Surrogate-model predictions

crystal  functional  remark  result
Pm-3n Mo3Ga(100) on P-31c Ti6O(10-10)  ML-r2SCAN+rVV10  -  work per unit area to separate the interface into two free surfaces 4.89 J m-2
Fm-3m Cs2ZrCl6(100) on Ia-3 In2O3(100)  ML-r2SCAN+rVV10  -  work per unit area to separate the interface into two free surfaces 0.44 J m-2
PbF2(110) with an Al3Sc(111) overlayer  ML-r2SCAN+rVV10  this method failed a lab check: a work of adhesion's change between two substrates  reversible work per unit area to separate the interface into two free surfaces 0.92 J m-2
orthorhombic KNbO3(010)/rhombohedral AlF3(11-20) junction  ML-r2SCAN+rVV10  -  work per unit area to separate the interface into two free surfaces 1.34 J m-2
cubic SrPd2(100)/bcc W(100) junction  ML-r2SCAN+rVV10  -  work per unit area to separate the interface into two free surfaces 3.61 J m-2
tetragonal ZnF2(100)/tetragonal Ba3In2O6(001) junction  ML-r2SCAN+rVV10  -  work per unit area to separate the interface into two free surfaces 0.72 J m-2
β-W(110)/tetragonal Ir3Si(001) junction  ML-r2SCAN+rVV10  -  work per unit area to separate the interface into two free surfaces 6.02 J m-2
Hf-terminated HfB2(0001) with a Pt3Sn(111) overlayer  ML-r2SCAN+rVV10  this method has passed no lab check, and failed one on pairs that react  reversible work per unit area to separate the interface into two free surfaces 5.07 J m-2
bcc Cs(100)/tetragonal Ca4As2O(001) junction  ML-r2SCAN+rVV10  this method failed a lab check: work of separation  work per unit area to separate the interface into two free surfaces 0.29 J m-2
Ir(001) on TiSi(110) (FeB structure)  ML-r2SCAN+rVV10  this method has passed no lab check, and failed one on pairs that react  reversible work per unit area to separate the interface into two free surfaces 4.81 J m-2
fcc Au(110)/trigonal GaPO4(10-12) junction  ML-r2SCAN+rVV10  this method failed a lab check: work of separation  work per unit area to separate the interface into two free surfaces 1.04 J m-2
tetragonal AgLaOS(001)/tetragonal BaCu2O2(001) junction  ML-r2SCAN+rVV10  -  work per unit area to separate the interface into two free surfaces 1.84 J m-2
trigonal CdAs2O6(10-10)/cubic Rb2Se(110) junction  ML-r2SCAN+rVV10  -  work per unit area to separate the interface into two free surfaces 0.89 J m-2
L12 CuAu3(100)/orthorhombic CrB(111) junction  ML-r2SCAN+rVV10  -  work per unit area to separate the interface into two free surfaces 3.06 J m-2
Ca(001) on ZnTiO3(0001) (ilmenite structure)  ML-r2SCAN+rVV10  this method failed a lab check: a work of adhesion's change between two substrates  reversible work per unit area to separate the interface into two free surfaces 2.13 J m-2
cubic Ir(111)/tetragonal W2B(211) junction  ML-r2SCAN+rVV10  -  work per unit area to separate the interface into two free surfaces 5.79 J m-2
cubic ZrO2(111)/cubic BeS(111)B junction  ML-r2SCAN+rVV10  -  work per unit area to separate the interface into two free surfaces 1.15 J m-2
orthorhombic Pd3Te2(010)/marcasite-type NiSb2(110) junction  ML-r2SCAN+rVV10  -  work per unit area to separate the interface into two free surfaces 2.11 J m-2
tetragonal BaWO4(101)/tetragonal TlInSe2(100) junction  ML-r2SCAN+rVV10  -  work per unit area to separate the interface into two free surfaces 0.23 J m-2
rock-salt InTe(100)/L12 CuAu3(100) junction  ML-r2SCAN+rVV10  -  work per unit area to separate the interface into two free surfaces 1.54 J m-2
I-42d SiO2(001) on P-3m1 Li2CeP2(0001)  ML-r2SCAN+rVV10  -  work per unit area to separate the interface into two free surfaces 1.81 J m-2
rhombohedral Ni3S2(01-12)/cubic TiIr3(110) junction  ML-r2SCAN+rVV10  -  work per unit area to separate the interface into two free surfaces 4.64 J m-2
trigonal Ni2In3(01-11)/cubic VN(100) junction  ML-r2SCAN+rVV10  -  work per unit area to separate the interface into two free surfaces 1.18 J m-2
hexagonal Mg(0001)/tetragonal CuMnAs(100) junction  ML-r2SCAN+rVV10  -  work per unit area to separate the interface into two free surfaces 1.69 J m-2